Machine-learning estimates for materials that may not exist (not simulated directly)

In2SiSe [I-42d]; ML-GW (G0W0@r²SCAN); predicted least direct gap with spin-orbit coupling: 1.10 eV
NaZnClI2 [P21/m]; ML-r2SCAN; predicted least direct gap with spin-orbit coupling: 3.67 eV
C4Na5ON2F [#2]; ML-r²SCAN+rVV10; predicted least direct gap with spin-orbit coupling: 3.62 eV
InAl2Sb3 [#36]; ML-r²SCAN+rVV10; predicted least direct gap with spin-orbit coupling: 1.07 eV
ordered Mg0.2Zn0.8Se [#6]; ML-HSE06; predicted least direct gap with spin-orbit coupling: 2.43 eV
LiBiSAt2 [#63]; ML-HSE06; predicted least direct gap with spin-orbit coupling: 0.85 eV
UO(Se2O5)(SeO3) [#9]; ML-r²SCAN+rVV10; predicted least direct gap with spin-orbit coupling: 1.98 eV
Ca2Sn3O5 [#226]; ML-GW (G0W0@r²SCAN); predicted least direct gap with spin-orbit coupling: 2.48 eV
C12H7F4Cl2NO [#2]; ML-r²SCAN+rVV10; predicted least direct gap with spin-orbit coupling: 3.16 eV
Na2OsSbO6 [#146]; ML-HSE06; predicted least direct gap with spin-orbit coupling: 2.31 eV
NaRb2TlI4 [P2/m]; ML-r²SCAN+rVV10; predicted least direct gap with spin-orbit coupling: 3.41 eV
Sr2CdNP [#6]; ML-r²SCAN+rVV10; predicted least direct gap with spin-orbit coupling: 0.93 eV
MgSb2Se4 [#36]; ML-r²SCAN+rVV10; predicted least direct gap with spin-orbit coupling: 1.20 eV
K4PuAg2PbSe8 [P-1]; ML-HSE06; predicted least direct gap with spin-orbit coupling: 0.71 eV
BaSb2Al4O12 [#15]; ML-r2SCAN; predicted least direct gap with spin-orbit coupling: 4.17 eV
RbAl5Se8 [C2/m]; ML-r2SCAN; predicted least direct gap with spin-orbit coupling: 2.06 eV
NiCd4F10 [#166]; ML-r2SCAN; predicted least direct gap with spin-orbit coupling: 2.76 eV
Tl3LaSb2O6 [P-3m1]; ML-HSE06; predicted least direct gap with spin-orbit coupling: 2.89 eV
Ba3Bi(PO3)3 [#148]; ML-HSE06; predicted least direct gap with spin-orbit coupling: 2.93 eV
Zn2BeUN4 [Pmn21]; ML-HSE06; predicted least direct gap with spin-orbit coupling: 2.50 eV
Cs11Rb2LuI16 [#9]; ML-r²SCAN+rVV10; predicted least direct gap with spin-orbit coupling: 3.91 eV
HgGa4As4Se [#44]; ML-HSE06; predicted least direct gap with spin-orbit coupling: 0.84 eV
Ba2BeTe3 [#62]; ML-GW (G0W0@r²SCAN); predicted least direct gap with spin-orbit coupling: 2.45 eV
CsAuI6 [#2]; ML-r²SCAN+rVV10; predicted least direct gap with spin-orbit coupling: 0.97 eV